compound & space group & method & conduction-band effective mass [m_e] \\
\hline
Ta3ScSi2O8 & Pnma & ML-r²SCAN+U & 1.71 \\
C18H10N2Se2 & Pmn2_1 & ML-r²SCAN+rVV10 & 3.7 \\
CaAlCl5 & Cmc21 & ML-r²SCAN+rVV10 & 0.60 \\
C12H16O7 & P-1 & ML-r2SCAN meta-GGA & 9.4 \\
Cr2CaSr2O6 & I4/mmm & ML-r²SCAN+U & 0.91 \\
GaMnCuS3 & I-42d & ML-r2SCAN meta-GGA & 0.46 \\
Mn6H10Au2N20 & P21/c & ML-r²SCAN+rVV10 & 2.46 \\
Y2SiTe4 & R-3m & ML-r2SCAN meta-GGA & 0.45 \\
Te6S3O20 & Pm & ML-r2SCAN meta-GGA & 2.35 \\
TiZrK4Cs4O8 & P-1 & ML-r²SCAN+rVV10 & 0.53 \\
Te2SO3 & Pmn2_1 & ML-r²SCAN+rVV10 & 0.74 \\
CuSe3O9 & Cc & ML-r2SCAN meta-GGA & 16.4 \\
C15H9BF2O3 & P-1 & ML-r²SCAN+rVV10 & 5.6 \\
HgCdBe3Se5 & Pbam & ML-r²SCAN+rVV10 & 0.228 \\
BiLaO3 & Pnma & ML-r²SCAN+rVV10 & 1.22 \\
NiBi2GeO6 & R3 & ML-r²SCAN+U & 0.87 \\
Er7YSi8O28 & P2_12_12_1 & ML-r²SCAN+rVV10 & 0.51 \\
C19H16FN3O & P-1 & ML-r²SCAN+rVV10 & 7.3 \\
MgPH & P4/nmm & ML-r²SCAN+rVV10 & 0.36 \\
MgGe3O6 & P4mm & ML-r2SCAN meta-GGA & 0.64 \\
LaSrOAs & Pmma & ML-r2SCAN meta-GGA & 0.45 \\
Cs7O2Cl3 & I4/mmm & ML-r²SCAN+rVV10 & 0.45 \\
GaNa3H6 & Pbcn & ML-r2SCAN meta-GGA & 0.54 \\
CsTaF6 & R-3m & ML-r2SCAN meta-GGA & 17.1 \\
Cs3RbNa2As2 & P3m1 & ML-r²SCAN+rVV10 & 0.199 \\
Mg3Se2Cl2 & C2/m & ML-r²SCAN+rVV10 & 0.40 \\
IrInBr6 & C2 & ML-r²SCAN+rVV10 & 1.96 \\
Ga2SeF4 & R-3m & ML-r²SCAN+U & 0.38 \\
ZnFrI3 & R3m & ML-r²SCAN+rVV10 & 0.34 \\
B12H12N2Te2 & P-1 & ML-r²SCAN+rVV10 & 2.02 \\
lithium metaborate dihydrate & Pbca & ML-r2SCAN meta-GGA & 0.58 \\
Bi3OCl7 & P3m1 & ML-r²SCAN+rVV10 & 0.70 \\